ML estimates for known or invented materials

Crystal  Symmetry  Functional  Imaginary part of the interband dielectric function at 2 eV
RhPt2Ga3  P4/mmm  ML-r²SCAN  11.5
Hf2Fe4Ir9  Aem2  ML-r²SCAN  33.6
Ca2Cu3Sn4Si  P-4m2  ML-r²SCAN  21.1
MgHfAu4  P4/mmm  ML-r²SCAN  17.4